Formula  Symmetry  Case  Functional  Result
filled skutterudite LaFe4P12  -  -  ML-r²SCAN  vibrational free energy at 1000 K -226 meV atom⁻¹
MgAl3SiP5  C222  at 300 K  ML-r2SCAN+rVV10  lattice thermal conductivity 41 W/m·K